Estimates for ideal, clean interfaces

compound  functional  remark  work of separation [J/m²]
C2/m Ni3Sn4(100) on Fm-3m Co(100)  ML-r2SCAN+rVV10  -  3.18
film of bcc W(110) on HoRh(110)  ML-r2SCAN+rVV10  -  3.72
Al(001) on a matlockite-structured BiOCl(001) substrate  ML-r2SCAN+rVV10  this method failed a lab check: a work of adhesion's change between two substrates  0.28
film of ZrSi₂(001) on In₂S₃(001)  ML-r2SCAN+rVV10  this method failed a lab check: work of separation  0.91
film of Co₂MnAl(111) on SrZn₂P₂(0001)  ML-r2SCAN+rVV10  this method failed a lab check: work of separation  2.96
film of SrBi₂Ta₂O₉(100) on SrSb₂O₆(101̄2)  ML-r2SCAN+rVV10  -  1.73
film of Mo(100) on Nb₅Si₃(100)  ML-r2SCAN+rVV10  -  4.6
Y(0001) on a wurtzite-structured GaN(101̄0) substrate  ML-r2SCAN+rVV10  this method failed its lab check  2.92
film of VIr₃(111) on ZrRu(100)  ML-r2SCAN+rVV10  -  4.86
film of TlSbTe₂(0001) on Ge(111)  ML-r2SCAN+rVV10  -  0.57
film of Ta₂GaC(0001) on Ga₂Te₅(101)  ML-r2SCAN+rVV10  this method failed a lab check: work of separation  3.02
film of PdSi(011) on BiGaO₃(001)  ML-r2SCAN+rVV10  this method failed a lab check: work of separation  1.49
Fm-3m Cu(100) on Pm-3m VTc(110)  ML-r2SCAN+rVV10  -  4.33
Cmcm TaB(010) on P6222 NbSi2(10-10)  ML-r2SCAN+rVV10  -  4.67
film of TiAl₃(001) on TlBiS₂(101̄4)  ML-r2SCAN+rVV10  this method failed a lab check: work of separation  2.14
Fm-3m Pd(111) on Pm-3m TmIn3(111)  ML-r2SCAN+rVV10  -  3.46